Estimates for ideal, clean interfaces

Ta2N(10-10)/ScRh3(111) junction by ML-r2SCAN+rVV10 => work of separation 4.38 J/m²
ZrC(100)/In2Si2O7(010) junction by ML-r2SCAN+rVV10 (remark: this method failed a lab check: work of separation) => work of separation 1.61 J/m²
NiAl(110)/AgGaSe2(101) junction by ML-r2SCAN+rVV10 (remark: this method failed a lab check: work of separation) => work of separation 1.44 J/m²
LiTl(110)/Hf5Ge3(10-10) junction by ML-r2SCAN+rVV10 => work of separation 2.25 J/m²